Compound & Space group & Case & Method & Remark & Result \\
\hline
BaTeO3 & Pm & - & ML-r²SCAN & - & hole effective mass 1.8 m_0 \\
ZnAl$_{2}$O$_{4}$(111) deposited on Ti$_{3}$Al(10-10) & - & - & ML-r2SCAN+rVV10 & this method failed a lab check & work of separation 3.8 J/m2 \\
PbSnO3/Ba0.5Pb0.5Zr0.75Ti0.25O3 on K0.5Ag0.5Ta0.75Nb0.25O3(001) & - & - & an ML model of a dielectric-dependent hybrid+SOC & this method failed a lab check & conduction band step from PbSnO$_{3}$ to Ba$_{0.5}$Pb$_{0.5}$Zr$_{0.75}$Ti$_{0.25}$O$_{3}$ 0.6 eV \\
ScB12 on 6H-SiC(0001) & - & - & ML-r²SCAN & - & interfacial energy γ 1.4 J/m2 \\
Sr$_{4}$Al$_{5}$Si$_{3}$Pt & Pmmm & - & ML-r²SCAN & - & plasma frequency 2.8 eV \\
Fm-3m Ag(111) on C2/c BiVO4(010) & - & - & ML-r2SCAN+rVV10 & this method failed a lab check & work of separation 0.7 J/m2 \\
Gd$_{2}$O$_{3}$ & Pccn & vacancy on the gadolinium sublattice (VGd) & ML-HSE & further charges may be stable & (+/0) donor level above the valence band 0.8 eV \\
Y$_{3}$Sc$_{7}$O$_{14}$ & P1 & - & ML-r²SCAN & - & E$_{f}$ -3.7 eV per atom \\
amorphous In38Zn30Zr18Sn14 oxide & - & - & ML-r²SCAN & a learned potential made the glass & static dielectric constant 17 \\
HfZnAs$_{2}$ & I-42d & (110) slab, from the bulk band edges & ML-HSE & - & ionization potential (IP) 5.2 eV \\
ordered K$_{0.25}$Na$_{0.75}$GaTe$_{2}$ & P2$_{1}$ & vacancy on the gallium sublattice (VGa), in the growth that favours it most & ML-r2SCAN with HSE06 band edges & further charges may be stable & energy of defect formation with the Fermi level at the gap centre 1.2 eV \\
C$_{17}$H$_{15}$N$_{3}$ & P-1 & vacancy on the carbon sublattice (VC) & ML-r2SCAN with HSE06 band edges & further charges may be stable & (0/-) acceptor level above the valence band 3.0 eV \\
KTlBa$_{5}$Nb$_{8}$O$_{26}$ & C2/c & - & ML-r²SCAN & - & ion-clamped dielectric constant (r²SCAN) 4.6 \\
amorphous Zr94Sr6 oxynitride with 33% N & - & - & ML-r2SCAN with HSE06's shift & a learned potential made the glass; this method failed a lab check & predicted Tauc-plot optical bandgap 3.3 eV \\
amorphous Co-Hf-Si (13 at.% Hf and 7 at.% Si, balance Co) & - & - & ML-r²SCAN & a learned potential made the glass & ΔE$_{f}$ -0.1 eV per atom \\
ScHf$_{2}$Zr$_{4}$ & R-3m & neutral vacancy on the hafnium sublattice (VHf), Hf-rich & ML-r²SCAN & - & E$_{form}$ 2.4 eV \\
NaCl(100) deposited on Ca$_{4}$Sb$_{2}$O(001) & - & - & ML-r2SCAN+rVV10 & this method failed a lab check & work of separation 0.5 J/m2 \\
amorphous Ga21Si15Se51S13 & - & - & ML-HSE & a learned potential made the glass & predicted bandgap without tail states 2.7 eV \\
BaHf0.75Ti0.25O3/SrHf0.5Ti0.5O3 on Sr0.5Pb0.5HfO3(001) & - & - & an ML model of a dielectric-dependent hybrid+SOC & this method failed a lab check & valence band step from SrHf$_{0.5}$Ti$_{0.5}$O$_{3}$ to BaHf$_{0.75}$Ti$_{0.25}$O$_{3}$ -0.1 eV \\
Sc$_{4}$GeB$_{3}$C$_{3}$N & Cmcm & - & ML-r²SCAN & - & predicted band gap E$_{g}$ 0.0 eV \\
amorphous Se-Te-Ge (35 at.% Te and 9 at.% Ge, balance Se) & - & - & ML-r2SCAN+rVV10 & a learned potential made the glass & ΔE$_{f}$ 0.0 eV per atom \\
SrNi$_{2}$Zn$_{4}$ & P4$_{2}$/mnm & - & ML-r²SCAN & - & predicted band gap E$_{g}$ 0.0 eV \\
Ni$_{3}$BiTe$_{3}$ & P2$_{1}$/m & - & ML-r2SCAN+rVV10 & - & E$_{f}$ -0.2 eV per atom \\
RbBa2YPd4 & P21/m & - & ML-r²SCAN & - & E$_{f}$ -0.5 eV per atom \\
amorphous Te-As-Se (25 at.% As and 7 at.% Se, balance Te) & - & - & an ML model of a learned potential & - & density ρ 5.5 g/cm³ \\
Bi4B2S9 & P-1 & neutral S vacancy, S-rich & ML-r2SCAN+rVV10 & - & E$_{form}$ 1.4 eV \\
magnetoplumbite-type SrCo$_{12}$O$_{19}$ & - & - & ML-r²SCAN & - & optical dielectric constant 8 \\
TiRh$_{4}$Zn$_{3}$ & P4/mmm & - & ML-r²SCAN & - & K$_{0}$ 204 GPa \\
P-1 HfZrO4(001) [baddeleyite (001)] on Pnma LaRhO3(110) & - & - & ML-r2SCAN+rVV10 & this method failed a lab check & work of separation 2.1 J/m2 \\
lithium uranium fluoride (Li3UF6) & Cmcm, #63 & - & ML-r2SCAN+U & - & K$_{0}$ 70 GPa \\
amorphous Al39Se33Y28 oxynitride with 20% N & - & - & ML-r²SCAN & a learned potential made the glass & predicted band gap (tail states included) 3.0 eV \\
ScTi$_{5}$N$_{4}$ & Fddd & - & ML-r²SCAN & - & ρ(300 K) 47 μΩ cm \\